A machine-learned model estimated all of the following values to approximate the stated functional; they are not calculations or measurements. Some random noise has been added.

As for the Fe_i defect at the interface of ZrSi on Si (110) (remark: an idealized interface), the dopant segregation energy with surrogate r2SCAN comes out at -2.7 eV.
Checked the surrogate HSE06 pair binding energy for neutral defects (positive = bound) for a complex of a substitutional S impurity and a substitutional Au impurity in diamond (carbon) and got 2.6 eV.
Entry for Br on O's site next to interstitial Co in hexagonal La2O3 (P-3m1): surrogate HSE06 Eb for neutral pair from neutral constituents (isolated defects minus complex) = -0.05 eV.
This section concerns the Ca (111)/rock salt-structured TiN (110) interface after the addition of a sheet density of 1.3e15 magnesium atoms per cm² (remark: this method has passed no lab check, and failed one on pairs that react), whose film-substrate work of separation (including relaxation, with the impurity remaining on the surface where it is more stable) in surrogate r²SCAN+rVV10 is 1.6 J/m2.
